- Ba3CrNi6Ir5 (R32), (10-14) surface: ML-DFT (r2SCAN) surface energy σ 1.24 J m⁻²
- GeBi2As4Se11 (R-3), (11-26) surface: ML-DFT (r2SCAN) surface energy σ 0.20 J m⁻²
- Y3N2O2F11 (Pnnm), (100) surface: ML-r2SCAN+rVV10 surface energy σ 0.51 J m⁻²
- CoMnO3 (Imma), (112) surface: ML-DFT (r2SCAN) surface energy σ 1.31 J m⁻²